* Y2Si2O7 in P21/c, Mg on Y's site, in the growth that favours it most: ML-r2SCAN with HSE06 band edges (remark: further charges may be stable) formation energy (E<sub>F</sub> = E<sub>g</sub>/2) 0.13 eV
* crystalline RuC on an a-HfO<sub>2</sub> substrate, with 4.5 interfacial O atoms per nm²: ML-r2SCAN meta-GGA (remark: a learned potential made the glass) unrelaxed W<sub>ad</sub> 2.71 J/m^2